Machine-learning estimates for known or invented materials (not simulated directly).

Calculations on the (011) surface of Cu5Ga6 (space group Immm) with ML-r²SCAN yield a specific surface energy of 0.83 J/m^2.